CuPd(110)/Al-terminated γ-LiAlO2-structured LiAlO₂(101) interface | ML-r2SCAN+rVV10 | interface spacing 1.7 Å